Estimated by a model fitted to DFT

Task: estimate the ML-estimated HSE06 result for the nearest-neighbour configuration of Ge substituting for Si and Au occupying one Si site in 4H-SiC.
Answer: binding energy of the pair in charge state +1 -0.07 eV